Surrogate-model predictions for possibly hypothetical materials (not first-principles results).

ML-HSE06 gives monoclinic yttrium bismuth phosphide YBiP (Pc) an estimated energy gap of 0.0 eV. ML-HSE06 gives rhombohedral B2BaCo6O19Sr6 (R3) an estimated energy gap of 2.3 eV.